The following values are all machine-learning estimates of the named functional's results, rather than calculations or measurements. Some random noise has been added.

The ML-r2SCAN+rVV10 result for the relaxed separation energy per unit area of RhSi(001) (FeSi structure) coated with Cd(0001), with 0.80 ML of H at the boundary (remark: this method has passed no lab check, and failed one on pairs that react) is about 1.0 J/m².
The ML-r2SCAN number for the relaxed work of separation of an interface holding an amount of S equivalent to 0.87 ML between Mo(110) and A-type sesquioxide-type La2O3(0001) (remark: not checked against measurements) is about 0.3 J/m².
For a substitutional N atom sitting between the BeAu film and the Si(001) surface (remark: an idealized interface), the ML-r2SCAN solute segregation energy (energy with the dopant at its preferred interface site less that with it in the semiconductor) is about -2.0 eV.
Going by ML-r2SCAN+rVV10, the separation energy per unit area (after relaxation, impurity kept on the side that minimizes the energy) for the Ag(001)/corundum-type In2O3(0001) interface with 1.3e15 H atoms per square centimetre (remark: this method failed a lab check: a work of adhesion's change between two substrates) should be 0.70 J/m2.
For the Ag(001)/Ru-ended caesium chloride-type RuSi(111) interface with 7.7 atoms/nm² of Al (remark: this method has passed no lab check, and failed one on pairs that react), the relaxed separation energy per unit area expected from ML-r2SCAN+rVV10 is about 2.5 J/m².
As for wurtzite GaN containing Sc on the Ga sublattice and one In atom in place of a host Ga atom as nearest neighbours, the neutral-pair binding energy with ML-HSE06 comes out at 0.75 eV.
Modelling silicon with Cu at an interstitial site sitting right next to substitutional Co (remark: all defects neutral) with ML-HSE06, one finds that the binding energy is 2.0 eV.
According to ML-HSE06, the interstitial trapping energy for germanium containing the N interstitial attached to a monovacancy with two Sb substituted in its first shell (remark: all defects neutral) equals about 2.01 eV.
Turning to B-ended aluminium diboride-type TiB2(0001) covered first with 5.4 Mn atoms per square nanometre and then with Ir(111) (remark: not checked against measurements), the ML-r2SCAN relaxed separation work amounts to 3.4 J/m2.
For a film of Zn(0001) on TiO2(110) (rutile structure) with 6.5e14 atoms/cm² of F at the interface (remark: this method failed a lab check: a work of adhesion's change between two substrates), the interfacial work of separation (both surfaces relaxed, impurity retained by the one that binds it more strongly) expected from ML-r2SCAN+rVV10 is 1.5 J/m2.
Next is the first-neighbour pair formed by one As atom in place of a host Si atom and Ru on the Si sublattice in silicon (remark: all defects neutral), where ML-HSE06 puts the pair binding energy at 1.4 eV.
Next is Bi(0001) deposited over Ti at a coverage of 0.50 ML on polar orthorhombic hafnia-type HfO2(110) (remark: not checked against measurements), where ML-r2SCAN puts the interfacial work of separation (both surfaces relaxed, impurity retained by the one that binds it more strongly) at 1.2 J/m2.
Estimated interface segregation energy for interstitial Ta at the plane of contact between NiSi (MnP type) and Ge(001) (remark: an idealized interface) (ML-r2SCAN): -3.04 eV.
